Values estimated by a neural network for known or invented materials.

Calculations on Be₂O₃Zn (space group Imm2) with ML-r2SCAN+U yield a me* (DOS) of 0.4 m_e. With ML-r2SCAN+rVV10, we obtain for BiCu3O4 (space group P-1) a me* (DOS) of 4 m_e. With ML-DFT-r2SCAN, we obtain for Ag₅F₃₀Sb₂Ta₃ (space group Cmce) a me* (DOS) of 1.0 m_e. Calculations on ordered Na₀.₆Rb₀.₄Br (space group C2/m) with ML-r2SCAN+rVV10 yield a me* (DOS) of 0.4 m_e. Calculations on Ba₆F₈Mn₃OPb₂Te₉ (space group Pnma) with ML-DFT-r2SCAN yield a me* (DOS) of 4 m_e. Calculations on C₅H₄N₂O₅Sr (space group P2₁/c) with ML-r2SCAN+rVV10 yield a me* (DOS) of 6 m_e. Calculations on K₂N₅O₁₅Tb (space group Amm2) with ML-r2SCAN+rVV10 yield a me* (DOS) of 5 m_e. Calculations on AgCl₆Cs (space group Pca2₁) with ML-r2SCAN+rVV10 yield a me* (DOS) of 4 m_e. With ML-DFT-r2SCAN, we obtain for ordered Ba₁.₅Ca₀.₅SiO₄ (space group P3̄m1) a me* (DOS) of 1.9 m_e. With ML-r2SCAN+U, we obtain for CrF₆O₄Ti₃ (space group Pm) a me* (DOS) of 6 m_e. With ML-DFT-r2SCAN, we obtain for H₆IrKZn (space group P312) a me* (DOS) of 1.5 m_e. Calculations on MoO₁₇Pb₁₅ (space group Pmm2) with ML-r2SCAN+rVV10 yield a me* (DOS) of 0.8 m_e. Calculations on Ba₂Cl₆Mn₃O₆Rb₄S₃ (space group Cm) with ML-DFT-r2SCAN yield a me* (DOS) of 9 m_e. With ML-r2SCAN+U, we obtain for MgBO4 (space group I41md) a me* (DOS) of 8 m_e. With ML-DFT-r2SCAN, we obtain for Ca₄ClS₂Sb (space group I4/mmm) a me* (DOS) of 0.7 m_e. With ML-r2SCAN+rVV10, we obtain for C₉H₁₃Sc₃SeSZr (space group P2₁) a me* (DOS) of 6 m_e. Calculations on Li2AgP4O12 (space group P-1) with ML-DFT-r2SCAN yield a me* (DOS) of 14 m_e. With ML-r2SCAN+rVV10, we obtain for CO₆PtSn (space group P1) a me* (DOS) of 1.9 m_e. With ML-DFT-r2SCAN, we obtain for Ba5Ga6O14 (space group P21/c) a me* (DOS) of 0.4 m_e. Calculations on H₁₆N₁₄Se₄ (space group P1̄) with ML-r2SCAN+rVV10 yield a me* (DOS) of 4 m_e. Calculations on K₂Mg₃O₁₀Si₃ (space group P1̄) with ML-DFT-r2SCAN yield a me* (DOS) of 0.5 m_e. With ML-r2SCAN+U, we obtain for FeO₄Ti (space group P2/c) a me* (DOS) of 3 m_e. Calculations on P₉S₂₇Sb₂Ti₄ (space group C2/c) with ML-r2SCAN+rVV10 yield a me* (DOS) of 7 m_e. With ML-DFT-r2SCAN, we obtain for Ga₃K₉Mo₂O₁₉Si₃ (space group P2/c) a me* (DOS) of 8 m_e. With ML-r2SCAN+rVV10, we obtain for FrCsPuCdCl8 (space group P-1) a me* (DOS) of 11 m_e. Calculations on C₈H₉As₃ (space group P2₁/c) with ML-r2SCAN+rVV10 yield a me* (DOS) of 4 m_e. With ML-r2SCAN+rVV10, we obtain for C₁₀H₅F₄MnO₂ (space group P1̄) a me* (DOS) of 8 m_e. With ML-DFT-r2SCAN, we obtain for Nb₆O₂₆Ti₅Zn (space group P2/m) a me* (DOS) of 3 m_e. Calculations on Ag3LiS2 (space group P1) with ML-DFT-r2SCAN yield a me* (DOS) of 0.4 m_e. Calculations on AsBi₃Te₃ (space group P2₁/m) with ML-r2SCAN+rVV10 yield a me* (DOS) of 0.6 m_e. With ML-DFT-r2SCAN, we obtain for B₄Cs₂O₉Si (space group I4̄m2) a me* (DOS) of 0.5 m_e. With ML-DFT-r2SCAN, we obtain for Ag₄BrF₇Mg₂ (space group R3c) a me* (DOS) of 0.5 m_e.